Estimated by a model fitted to DFT

{"compound": "I41/amd Sn(110) on P-3m1 Ta2C(01-11)", "method": "estimated r2SCAN+rVV10", "work of separation [J/m²]": 2.28}
{"compound": "ScB₂ (112̄0) on a Na₃AgO₂ (001) substrate", "method": "estimated r2SCAN+rVV10", "remark": "this method failed a lab check: work of separation", "work of separation [J/m²]": 1.69}
{"compound": "MgSb₂O₆ (100) on an AlTaO₄ (010) substrate", "method": "estimated r2SCAN+rVV10", "work of separation [J/m²]": 1.23}
{"compound": "SrSnO₃ (001)/Cu (111) interface", "method": "estimated r2SCAN+rVV10", "remark": "this method failed a lab check: a work of adhesion's change between two substrates", "work of separation [J/m²]": 1.59}
{"compound": "Nb (110) on a BaMoO₃ (100) substrate", "method": "estimated r2SCAN+rVV10", "work of separation [J/m²]": 3.54}
{"compound": "Ru (0001) on a RbYS₂ (0001) substrate", "method": "estimated r2SCAN+rVV10", "remark": "this method failed a lab check: work of separation", "work of separation [J/m²]": 0.36}
{"compound": "As₂O₅ (100) on an AlSb (100) substrate", "method": "estimated r2SCAN+rVV10", "work of separation [J/m²]": 2.82}
{"compound": "VNi₃ (001) on a MoP₂ (010) substrate", "method": "estimated r2SCAN+rVV10", "work of separation [J/m²]": 3.35}
{"compound": "NbC (110)/CuAu (101) interface", "method": "estimated r2SCAN+rVV10", "remark": "this method has passed no lab check, and failed one on pairs that react", "work of separation [J/m²]": 3.29}
{"compound": "FeNi₃ (100) on a cubic CuI (110) substrate", "method": "estimated r2SCAN+rVV10", "remark": "this method failed a lab check: work of separation", "work of separation [J/m²]": 1.54}
{"compound": "cubic GaN (110) on a RbSmO₂ (101̄4) substrate", "method": "estimated r2SCAN+rVV10", "work of separation [J/m²]": 0.84}
{"compound": "I4/mmm NbPd3(112) on C2/m TaTe2(20-1)", "method": "estimated r2SCAN+rVV10", "work of separation [J/m²]": 1.49}
{"compound": "Bi (011̄2) on a ThP (100) substrate", "method": "estimated r2SCAN+rVV10", "work of separation [J/m²]": 1.03}
{"compound": "Fm-3m Ir(100) on P63/mmc Hf(10-10)", "method": "estimated r2SCAN+rVV10", "work of separation [J/m²]": 6.66}
{"compound": "Fm-3m DyH2(110) on Pbcn Rh2O3(010)", "method": "estimated r2SCAN+rVV10", "remark": "this method failed a lab check: work of separation", "work of separation [J/m²]": 3.98}
{"compound": "CoGa (110) on a TaP (001) substrate", "method": "estimated r2SCAN+rVV10", "work of separation [J/m²]": 4.34}